These calculated values have been blurred a little, so none is exact.

Property: metastable transition level below conduction band (+1/0); system: S on O's site in beta-Ga2O3 (C2/m); approximate hybrid DFT (HSE06) value: about 3.3 eV.
[approximate DFT (r2SCAN)] The energy relative to the main interface site (in place of Ge, in the sixth atomic layer of Si0.25Ge0.75) for P in place of Ge or Si at the interface of Ge on Si0.25Ge0.75(001) (1.59×10¹⁴ per cm²) (remark: the alloy is an ordered stand-in) is about 0.00 eV.
At the approximate hybrid DFT (HSE06) level, the binding energy (positive if they attract) (between neutral defects) for Al_Hf-F_i in baddeleyite-type hafnium(IV) oxide (remark: Al_Hf–F_i(0) can rearrange into a lower defect; Al_Hf–F_i can rearrange into a lower defect; the host may rearrange around F_i(0); F_i can rearrange into a lower defect) is about 2.11 eV.
Note on Ge_C-Mg_C in cubic diamond (carbon): binding energy (positive if they attract) (Ge_C(0) + Mg_C(-2) → Ge_C–Mg_C(-2)) with approximate DFT (r2SCAN) is -1.4 eV.
The approximate DFT (r2SCAN) lowest energy found relative to the nearest pair (charge -4, 3.84 Å apart) for C on O's site next to Mg on Hf's site in monoclinic HfO2 (P21/c) is about -0.9 eV.
In this work, the hole barrier from the lower sheet into the upper for a WS2/MoSeS heterobilayer (remark: this method failed a lab check: barrier for holes) at the approximate r2SCAN+rVV10 with HSE06 band edges level is -1.3 eV.
Note on N_O-V_O in anatase titanium(IV) oxide (remark: N_O–v_O(+1) is lower with its parts further apart; a level of N_O–v_O may be missing): metastable transition level below conduction band (+2/+1) with approximate hybrid DFT (HSE06) is about 2.02 eV.
Going by approximate hybrid DFT (HSE06), the migration barrier (along [0 0 1]) for Cu migration by the interstitial mechanism in SnO2 (P42/mnm, rutile, charge +1) should be about 0.03 eV.
The approximate dielectric-dependent hybrid with spin–orbit coupling prediction for the hole barrier from the first layer into the second of the junction between β-Ga1.5Al0.5O3 and β-AlGa0.75In0.25O3, pseudomorphic on β-Ga2O3(010) (remark: this method failed a lab check: barrier for holes) is about 0.1 eV.
The short answer is that the approximate r2SCAN+rVV10 with HSE06 band edges electron barrier from the lower sheet into the upper for a BN/MoTe2 heterobilayer is 2.8 eV.
For the hole barrier from the lower sheet into the upper for a BiOCl/ZrNCl heterobilayer (remark: this method failed a lab check: barrier for holes), the approximate r2SCAN+rVV10 with HSE06 band edges value is 0.4 eV.
The value we adopt for the approximate DFT (r2SCAN) migration barrier (within the (0 0 1) plane) of vacancy-assisted diffusion of substitutional Be on Ga sites in wurtzite gallium mononitride (P6_3mc, charge state -4) (remark: The guest and the vacancy have formal charges of one sign, so they may repel, and be kept together only by the definition) is 2.2 eV.
